Estimated by a model fitted to DFT

[ML-estimated r²SCAN+rVV10] hexagonal YCu5(10-10) with an orthorhombic Nb3B4(001) overlayer: ideal work of separation = 3.7 J/m^2
[ML-estimated r²SCAN+rVV10] cubic ScPt3(100) with an orthorhombic BaPd(010) overlayer: ideal work of separation = 2.07 J/m^2